These calculated values have been blurred a little, so none is exact.

What does approximate HSE06 give for the binding energy (energy released on pairing) for p-type limit, E_F = E_v of Sc_{Si}-Mg_{Si} in 4H-SiC? about 0.35 eV.
What does approximate HSE06 give for the binding energy (energy released on pairing) for (Al_{Si}–Sn_{Si})[0] from Al_{Si}[−1] + Sn_{Si}[0] + h⁺ of Sn_{Si}-Al_{Si} in diamond cubic Si (remark: Al_Si–Sn_Si(0) may not be converged)? -0.48 eV.
Method: approximate HSE06; property: binding energy (energy released on pairing) for (Be_{Ga}–C_{O})[−1] from Be_{Ga}[−1] + C_{O}[0]; structure: C_{O}-Be_{Ga} in beta-Ga2O3 (C2/m); value: -0.7 eV.
If you need the binding energy (energy released on pairing) for E_F = E_v + E_g/2 for O_{N}-Ca_{Al} in w-AlN, approximate HSE06 gives 1.34 eV.
As for H_{i}-Ta_{Hf} in monoclinic HfO2 (P2_1/c), the binding energy (energy released on pairing) for (Ta_{Hf}–H_{i})[+2] from Ta_{Hf}[+1] + H_{i}[+1] with approximate HSE06 comes out at about 0.19 eV.
For reference, the approximate r2SCAN binding energy (energy released on pairing) for (Ti_{Ga}–Va_{O})[0] from Ti_{Ga}[0] + Va_{O}[0] for Va_{O}-Ti_{Ga} in β-Ga2O3 is about -0.45 eV.
The approximate HSE06 number for the binding energy (energy released on pairing) for (O_{N}–Sn_{Ga})[+2] from O_{N}[+1] + Sn_{Ga}[+1] of Sn_{Ga}-O_{N} in hexagonal GaN is about -0.72 eV.
The approximate HSE06 data give the binding energy (energy released on pairing) for E_F = E_v + E_g/2 for Lu_{Hf}-In_{Hf} in monoclinic HfO2 (P2_1/c) as 0.1 eV.
Applied to Ti_{Ga}-S_{O} in monoclinic Ga2O3, approximate r2SCAN gives the binding energy (energy released on pairing) for (S_{O}–Ti_{Ga})[+1] from S_{O}[0] + Ti_{Ga}[+1] as -0.38 eV.
According to approximate HSE06, the binding energy (energy released on pairing) for p-type limit, E_F = E_v for Va_{B}-Si_{B} in c-BN equals -0.33 eV.
For the binding energy (energy released on pairing) for (Cl_{O}–N_{O})[0] from Cl_{O}[+1] + N_{O}[−1] for N_{O}-Cl_{O} in β-Ga2O3, the approximate HSE06 value is about 0.44 eV.
Property: binding energy (energy released on pairing) for E_F = E_v + E_g/2; system: N_{B}-Al_{B} in hexagonal BN; approximate HSE06 value: about 0.29 eV.
